Estimates for ideal, clean interfaces

fcc Cu(111)/trigonal CaZn2As2(0001) was studied in surrogate r2SCAN+rVV10 (remark: this method failed a lab check: work of separation), where its work of separation equals 1.63 J/m2. hexagonal YB2(10-11)/α-Al(110) was studied in surrogate r2SCAN+rVV10, where its work of separation equals 2.38 J/m2. α-Al(110)/orthorhombic antiperovskite Ca3AsN(100) was studied in surrogate r2SCAN+rVV10 (remark: this method failed a lab check: work of separation), where its work of separation equals 1.66 J/m2. Pmmm KAuO2(010) on Fd-3m Si(100) was studied in surrogate r2SCAN+rVV10, where its work of separation equals 0.35 J/m2. Within surrogate r2SCAN+rVV10, P63/mmc Tl(10-11) on P6/mmm LaCu2(10-11) is found to have a work of separation of 1.5 J/m2. Within surrogate r2SCAN+rVV10, CuAu-type NbIr(110)/tetragonal ZrS(001) is found to have a work of separation of 2.4 J/m2. Pbcn Mo2C(010) on P42/nmc HfO2(100) was studied in surrogate r2SCAN+rVV10 (remark: this method failed a lab check: work of separation), where its work of separation equals 2.27 J/m2. tetragonal TlInTe2(211)/tetragonal AgAlSe2(101) was studied in surrogate r2SCAN+rVV10, where its work of separation equals 0.58 J/m2. Within surrogate r2SCAN+rVV10, L12 Ni3Si(111)/rhombohedral RbSmS2(0001) (remark: this method failed a lab check: work of separation) is found to have a work of separation of 0.4 J/m2. hexagonal Sr(10-11)/C11b TaNi2(110) was studied in surrogate r2SCAN+rVV10, where its work of separation equals 2.13 J/m2. Ce(001) in contact with Pd2Si(0001) was studied in surrogate r2SCAN+rVV10 (remark: this method has passed no lab check, and failed one on pairs that react), where its work of separation equals 3.25 J/m2. Within surrogate r2SCAN+rVV10, NaCl-type ThSe(100)/Cu3Au-type HfIr3(100) is found to have a work of separation of 3.7 J/m2.